# Learned estimates of DFT results for known or invented materials

Formula	Functional	γ_int [J m-2]
Si(110) with a Cu2Sb overlayer, with W segregation	ML-r2SCAN meta-GGA	0.94
GaP(110) with a TiRe overlayer	ML-r2SCAN meta-GGA	0.29
InAlP2(110) with a Mg2La overlayer	ML-r2SCAN meta-GGA	-1.17
InAlAs2(110) with a LaC2 overlayer	ML-r2SCAN meta-GGA	-0.31
Cr on 6H-SiC(0001)	ML-r2SCAN meta-GGA	2.30
ZnO(10-10) with a Ba overlayer	ML-r2SCAN meta-GGA	-3.81
GdB6 on c-BN(110)	ML-r2SCAN meta-GGA	3.83
BAs(110) with a ScGa3 overlayer	ML-r2SCAN meta-GGA	0.65